# Surrogate-model predictions for known or invented materials

With ML-r2SCAN+rVV10, we obtain for C3H4F3MoO [P21/c] a hole density-of-states effective mass of 13.6 mₑ. Calculations on Cs3Sc2I9 [P63/mmc] with ML-r2SCAN+rVV10 yield a hole density-of-states effective mass of 1.76 mₑ. With ML-r²SCAN, we obtain for KMg2IO6 [P1] a hole density-of-states effective mass of 14.4 mₑ. Calculations on Cs2KScSb2 [Ibam] with ML-r2SCAN+rVV10 yield a hole density-of-states effective mass of 1.47 mₑ. Calculations on Cd2Se3S [Pc] with ML-r2SCAN+rVV10 yield a hole density-of-states effective mass of 1.11 mₑ. With ML-r2SCAN+U, we obtain for SrLaFeCrO6 [Pc] a hole density-of-states effective mass of 5.1 mₑ. Calculations on Ba2HPb4I5O3 [R-3m] with ML-r2SCAN+rVV10 yield a hole density-of-states effective mass of 2.27 mₑ. With ML-r2SCAN+rVV10, we obtain for KCaScCl6 [P-31c] a hole density-of-states effective mass of 12.7 mₑ. Calculations on C8H9HgF5OS [P-1] with ML-r2SCAN+rVV10 yield a hole density-of-states effective mass of 7.0 mₑ. Calculations on CsV(SO4)2 [P-3] with ML-r2SCAN+U yield a hole density-of-states effective mass of 8.4 mₑ. Calculations on Rb2IF [P4/nmm] with ML-r2SCAN+rVV10 yield a hole density-of-states effective mass of 7.0 mₑ. With ML-r2SCAN+rVV10, we obtain for K15H5Br6Cl4 [Cmc21] a hole density-of-states effective mass of 14.9 mₑ. Calculations on Rb2K2BeP2 [R-3m] with ML-r2SCAN+rVV10 yield a hole density-of-states effective mass of 6.0 mₑ. With ML-r2SCAN+rVV10, we obtain for C13H6FeO5 [P-1] a hole density-of-states effective mass of 19.2 mₑ. With ML-r2SCAN+rVV10, we obtain for CsCuPu2S4 [Cmcm] a hole density-of-states effective mass of 1.88 mₑ. Calculations on In5AgTe4Se4 [P6_3/mmc] with ML-r2SCAN+rVV10 yield a hole density-of-states effective mass of 3.43 mₑ. With ML-r2SCAN+U+rVV10, we obtain for LiTlGa2Cl8 [Cmcm] a hole density-of-states effective mass of 6.9 mₑ. With ML-r2SCAN+rVV10, we obtain for C6H9F6NdO9 [P-1] a hole density-of-states effective mass of 15.3 mₑ. With ML-r2SCAN+rVV10, we obtain for KW3Cl9 [P-31m] a hole density-of-states effective mass of 5.3 mₑ. Calculations on Rb9Hf3CdClF22 [P1] with ML-r²SCAN yield a hole density-of-states effective mass of 26.2 mₑ. Calculations on SrLa2PtO6 [C2] with ML-r²SCAN yield a hole density-of-states effective mass of 5.7 mₑ. Calculations on Nd3NbO7 [Pnma] with ML-r²SCAN yield a hole density-of-states effective mass of 4.2 mₑ. With ML-r2SCAN+rVV10, we obtain for RbNaSnPb4S6 [Pnma] a hole density-of-states effective mass of 1.40 mₑ. Calculations on LiTiCoSn [F-43m] with ML-r²SCAN yield a hole density-of-states effective mass of 5.6 mₑ.